Surrogate-model predictions

Q: What does estimated r2SCAN+rVV10 give for the Ibam Ti6Ge5(011)/F-43m BeTe(110) interface (remark: this method failed a lab check: work of separation)?
A: The ideal work of separation is 1.3 J/m2.

Q: What does estimated r2SCAN+rVV10 give for the P-6m2 WN(0001)/I4/mcm TiSb2(112) interface?
A: The ideal work of separation is 3.87 J/m2.

Task: estimate the estimated r2SCAN+rVV10 result for the Fd-3m MgAl2O4(110)/Pnma LaRhO3(001) interface.
Answer: ideal work of separation 2.94 J/m2

Q: What does estimated r2SCAN+rVV10 give for the Imm2 Cu2SnTe3(010)/I4/mcm CuAl2(211) interface?
A: The ideal work of separation is 1.08 J/m2.